Within ML-r2SCAN+rVV10, a (210) slab of Cu2PdLa (Pnma) is found to have an E_vac − E_F of 3.42 eV.
Within ML-r²SCAN, the (31-1) surface of LiCr4O5 (C2/m) is found to have an E_vac − E_F of 3.09 eV.
A (010) slab of PtFe3Se3 (P2/m) was studied in ML-r2SCAN+rVV10, where its E_vac − E_F equals 4.93 eV.
A (311) slab of Bi2NbTa2 (Cmmm) was studied in ML-r²SCAN, where its E_vac − E_F equals 4.11 eV.
Within ML-r²SCAN, a (210) slab of SnLiO (P4/nmm) is found to have an E_vac − E_F of 3.60 eV.
Within ML-r²SCAN, a (107) slab of Ag6Sr2As5 (I4/mmm) is found to have an E_vac − E_F of 4.19 eV.
A (100) slab of Au2Y6N (P21/c) was studied in ML-r²SCAN, where its E_vac − E_F equals 2.91 eV.
Within ML-r²SCAN, the (011) surface of DyPtAl (Pnma) is found to have an E_vac − E_F of 3.08 eV.
Within ML-LDA, a (310) slab of BaSi2 (Fd-3m) is found to have an E_vac − E_F of 3.08 eV.
A (100) slab of Sn2PtIrBa (P4/nmm) was studied in ML-r²SCAN, where its E_vac − E_F equals 3.65 eV.
A (100) slab of InPtBa2 (Cm) was studied in ML-r2SCAN+rVV10, where its E_vac − E_F equals 2.43 eV.
Within ML-r²SCAN, a (10-1) slab of RuB3 (P21/m) is found to have an E_vac − E_F of 5.09 eV.
A (101) slab of CuTaSi (Pnma) was studied in ML-r²SCAN, where its E_vac − E_F equals 4.68 eV.
A (11-1) slab of WNa5O6 (C2/m) was studied in ML-r²SCAN, where its E_vac − E_F equals 4.32 eV.
Within ML-r²SCAN, the (010) surface of Ag3LaAu2 (C2/m) is found to have an E_vac − E_F of 3.88 eV.
The (100) surface of La2CoN (P21/m) was studied in ML-r²SCAN, where its E_vac − E_F equals 2.43 eV.